an ML model of the study of adsorption in HSE06 (starting from r2SCAN+rVV10's structures) gives a (22-1)-oriented Hf5O2 surface [C2/c, monoclinic] an adsorption energy E_ads of HCOO calculated with the HSE06 hybrid functional of -3.78 eV. ML-r2SCAN meta-GGA predicts that a (010)-oriented ScSe5 surface [P-1, triclinic] has an ionisation energy of 5.54 eV. ML-r2SCAN meta-GGA gives Tb4IrIn [F-43m] an orientation-averaged linear expansion coefficient α(300 K) of 11.2 ppm/°C. ML-r2SCAN with HSE06 band edges gives H-terminated diamond(110) contacted by Zr3Au (remark: this method failed a lab check) an electron injection barrier of 4.68 eV. ML-r2SCAN meta-GGA predicts that Mg18Bi3Te12Se [P1, triclinic] has a modulus of rigidity (G) of 12.9 GPa. ML-r2SCAN with HSE06 band edges gives a Be substitutional on Al in pyrope garnet Mg3Al2Si3O12 (remark: further charges may be stable) a (0/-1) thermodynamic transition level above the valence band edge of 1.79 eV. ML-r2SCAN+rVV10 gives ordered Ba0.5Sr0.5Cl2 [P4/mmm, tetragonal] a formation energy from the elements of -2.92 eV atom⁻¹. ML-r2SCAN with HSE06's shift predicts that amorphous Al78Ba22 oxide (remark: a learned potential made the glass; this method failed a lab check) has an estimated Tauc-plot optical bandgap of 5.54 eV. ML-r2SCAN with HSE06's shift gives amorphous Nb77Al12Zr11 oxide (remark: a learned potential made the glass; this method failed a lab check) an estimated Tauc-plot optical bandgap of 4.23 eV. ML-r2SCAN+rVV10 predicts that a tin(100) contact to 1L-BiOCl has a work of separation without relaxation of 0.27 J/m². ML-r2SCAN meta-GGA predicts that amorphous In–Ga–Sn–O (25.6 at.% In, 11 at.% Ga, 2.8 at.% Sn and 60.6 at.% O) (remark: a learned potential made the glass) has a low-frequency dielectric constant of 15.0. ML-r2SCAN meta-GGA gives La2YAgO5 [Cmc21] an estimated VBM–CBM gap of 2.32 eV.